We used a machine-learned model to estimate what the named method would give for every value below; these are not calculations or measurements. Some random noise has been added.

With exchange and correlation described by estimated DFT-HSE06, the stepwise interstitial binding energy for the defect in diamond cubic Si made by adding one Zn atom in an interstitial position to the Ge2V cluster (remark: all defects neutral) is 5.0 eV.
The short answer is that the estimated DFT-r2SCAN segregation energy (final minus initial energy as the dopant leaves the semiconductor interior for the best interface site) for the V3B2/silicon(111) heterointerface hosting In occupying one Si site (remark: an idealized interface) is -1.4 eV.
For the interfacial segregation energy of a single Al interstitial at the boundary between germanium(111) and a film of Zr2Rh (remark: an idealized interface), estimated DFT-r2SCAN yields -2.9 eV.
The entry for a single Mg atom replacing Si at the interface of silicon(111) with an overlayer of Ni5Ga3 (remark: an idealized interface) records the estimated DFT-r2SCAN bulk-to-interface segregation energy as -3.05 eV.
Next is a vacancy decorated with two Zn and two Mg on adjacent substitutional sites in diamond cubic Si (Fd-3m), where estimated DFT-HSE06 puts the total complex binding energy (summed formation energies of the neutral constituents minus that of the neutral cluster) at 6.5 eV.
Entry for the vacancy-O pair (Vac_Hf–O_i) in monoclinic HfZrO4 (Pc, atomically ordered alloy): estimated DFT-HSE06 pair binding energy for neutral pair from neutral constituents (positive means attraction) = 2.86 eV.
Density functional theory with estimated DFT-r2SCAN puts the relaxed film-substrate work of separation for platinum(111) deposited over F at an areal density of 10.4 nm^-2 on yttrium oxyfluoride (0001) (remark: not checked against measurements) at 0.82 J/m².
Entry for the nickel monoaluminide (110)/yttrium fluoride (010) junction incorporating O at 2.4 atoms per nm² (remark: this method failed a lab check: a work of adhesion's change between two substrates): estimated r2SCAN+rVV10 separation energy per unit area (after relaxation, impurity kept on the side that minimizes the energy) = about 0.6 J/m².
